Predictions of a model fitted to DFT for possibly hypothetical materials

The (110) surface of Mo3V3NbLi15O25 (space group Cmc2_1) was studied in ML-r2SCAN+U+rVV10, where its ionization potential (IP) equals 4.0 eV.
Cmcm ZrSi(010) on P63/mmc MoTe2(0001), fit 2 was studied in ML-r2SCAN+rVV10 (remark: this method failed a lab check), where its work of separation equals 0.5 J m⁻².
a-ZrO2 with a largely disordered NiHf overlayer was studied in ML-r2SCAN meta-GGA (remark: a learned potential made the glass; this method failed a lab check), where its Φm,eff equals 3.6 eV.
Al2Ir4Ta3Sb3 (space group P-43m) was studied in ML-r2SCAN meta-GGA, where its optical dielectric constant calculated with r2SCAN equals 17.